1. In4MgPt(010) surface [Cmcm]: ML-r²SCAN+rVV10 electron work function 4.16 eV
2. Zn0.0625Cd0.9375Te–MgTe heterointerface on a (110) GaSb substrate: ML-HSE06 with spin–orbit coupling (remark: this method failed a lab check) Ec(MgTe) - Ec(Zn0.0625Cd0.9375Te) 0.82 eV
3. Ca6O8Os [Fm-3m], oxygen vacancy diffusion, ion charge: -2, path: the easiest: ML-r²SCAN on a learned potential's paths diffusion barrier 2.01 eV
4. Cu2Ga2O3Te(110) surface [C2]: ML-r²SCAN+rVV10 surface energy per unit area 0.65 J/m^2
5. InRb3Se3(401) surface [C2/m]: ML-r²SCAN E_vac − E_VBM 3.95 eV
6. BiP [Cmc21]: ML-r²SCAN ε_elec from r2SCAN 20.7
7. amorphous SiO2–Ta2O5–Al2O3 (75 mol% SiO2, 16.2 mol% Ta2O5, 8.8 mol% Al2O3): ML-r²SCAN (remark: a learned potential made the glass) form. energy -2.94 eV per atom
8. Fd-3m MgSc2S4(100) on Fm-3m Ba2MgWO6(100): ML-r²SCAN+rVV10 with HSE06 band edges Ev(MgSc2S4) - Ev(Ba2MgWO6) 1.41 eV